Surrogate-model predictions

hexagonal TiB<sub>2</sub>(10-11)/rhombohedral RbTbS<sub>2</sub>(10-14) junction by ML-estimated r2SCAN+rVV10 (remark: this method failed a lab check: work of separation) -> work per unit area to separate the interface into two free surfaces 1.1 J/m^2
tetragonal Mo<sub>5</sub>Si<sub>3</sub>(110)/tetragonal Cu<sub>2</sub>HgSiTe<sub>4</sub>(110) junction by ML-estimated r2SCAN+rVV10 (remark: this method failed a lab check: work of separation) -> work per unit area to separate the interface into two free surfaces 2.41 J/m^2
hexagonal Mg(0001)/cubic Na<sub>2</sub>S(111) junction by ML-estimated r2SCAN+rVV10 (remark: this method failed a lab check: work of separation) -> work per unit area to separate the interface into two free surfaces 0.32 J/m^2
orthorhombic GdAlO<sub>3</sub>(001)/monoclinic HfSe<sub>3</sub>(001) junction by ML-estimated r2SCAN+rVV10 -> work per unit area to separate the interface into two free surfaces 0.59 J/m^2
TaN(10-10) [P-6m2]/MoSi2-type OsAl<sub>2</sub>(001) junction by ML-estimated r2SCAN+rVV10 (remark: this method failed a lab check: work of separation) -> work per unit area to separate the interface into two free surfaces 2.39 J/m^2
tetragonal SrGa<sub>4</sub>(103)/tetragonal K<sub>2</sub>UO<sub>4</sub>(001) junction by ML-estimated r2SCAN+rVV10 (remark: this method failed a lab check: work of separation) -> work per unit area to separate the interface into two free surfaces 0.52 J/m^2
B-terminated YB<sub>2</sub>(0001)–Zr(0001) interface by ML-estimated r2SCAN+rVV10 (remark: this method has passed no lab check, and failed one on pairs that react) -> reversible work per unit area to separate the interface into two free surfaces 7.59 J/m^2
TaN(10-10) [P-6m2]/orthorhombic Te<sub>2</sub>SO<sub>7</sub>(010) junction by ML-estimated r2SCAN+rVV10 (remark: this method failed a lab check: work of separation) -> work per unit area to separate the interface into two free surfaces 0.58 J/m^2
CrB-type TaB(001)/rhombohedral KLaS<sub>2</sub>(10-14) junction by ML-estimated r2SCAN+rVV10 (remark: this method failed a lab check: work of separation) -> work per unit area to separate the interface into two free surfaces 1.79 J/m^2
orthorhombic ZrPtGe(101)/rhombohedral InSe(0001) junction by ML-estimated r2SCAN+rVV10 (remark: this method failed a lab check: work of separation) -> work per unit area to separate the interface into two free surfaces 0.85 J/m^2
trigonal Ta<sub>2</sub>C(0001)/hexagonal AuSn(0001) junction by ML-estimated r2SCAN+rVV10 -> work per unit area to separate the interface into two free surfaces 3.52 J/m^2
Cr(110) on W5Si3(101) (W5Si3 structure) by ML-estimated r2SCAN+rVV10 (remark: this method has passed no lab check, and failed one on pairs that react) -> reversible work per unit area to separate the interface into two free surfaces 3.96 J/m^2
zinc-blende AlSb(110)/monoclinic ZrSe<sub>3</sub>(001) junction by ML-estimated r2SCAN+rVV10 -> work per unit area to separate the interface into two free surfaces 0.29 J/m^2
Fm-3m Cu(110) on F-43m YNiSb(100) by ML-estimated r2SCAN+rVV10 (remark: this method failed a lab check: work of separation) -> work per unit area to separate the interface into two free surfaces 2.44 J/m^2
hexagonal BaAg<sub>5</sub>(10-10)/hexagonal WN(10-10) junction by ML-estimated r2SCAN+rVV10 -> work per unit area to separate the interface into two free surfaces 1.67 J/m^2
tetragonal Ta<sub>4</sub>N<sub>5</sub>(100)/hexagonal PtSb(10-10) junction by ML-estimated r2SCAN+rVV10 -> work per unit area to separate the interface into two free surfaces 1.43 J/m^2
TiSi(001)–Al(001) interface by ML-estimated r2SCAN+rVV10 (remark: this method has passed no lab check, and failed one on pairs that react) -> reversible work per unit area to separate the interface into two free surfaces 2.21 J/m^2
hexagonal Pt<sub>2</sub>Si<sub>3</sub>(0001)/monoclinic TaAs<sub>2</sub>(10-1) junction by ML-estimated r2SCAN+rVV10 -> work per unit area to separate the interface into two free surfaces 1.48 J/m^2
hexagonal LaZn<sub>5</sub>(11-21)/fcc Ni(100) junction by ML-estimated r2SCAN+rVV10 -> work per unit area to separate the interface into two free surfaces 3.63 J/m^2
cubic Ir<sub>3</sub>Ge<sub>7</sub>(110)/hexagonal C(0001) junction by ML-estimated r2SCAN+rVV10 -> work per unit area to separate the interface into two free surfaces 0.44 J/m^2
diamond-type C(111)–Ce(001) interface by ML-estimated r2SCAN+rVV10 (remark: this method failed its lab check) -> reversible work per unit area to separate the interface into two free surfaces 2.12 J/m^2
cubic K<sub>2</sub>SnCl<sub>6</sub>(100)/orthorhombic Ag<sub>2</sub>SeO<sub>4</sub>(001) junction by ML-estimated r2SCAN+rVV10 -> work per unit area to separate the interface into two free surfaces 0.42 J/m^2
cubic Ir(111)/tetragonal BaS<sub>3</sub>(100) junction by ML-estimated r2SCAN+rVV10 (remark: this method failed a lab check: work of separation) -> work per unit area to separate the interface into two free surfaces 2.18 J/m^2
hexagonal Cd(10-11)/tetragonal W<sub>5</sub>Si<sub>3</sub>(100) junction by ML-estimated r2SCAN+rVV10 -> work per unit area to separate the interface into two free surfaces 2.11 J/m^2